According to ML-r²SCAN, Na2B12H12 [No. 82] has an estimated band gap of 6.09 eV.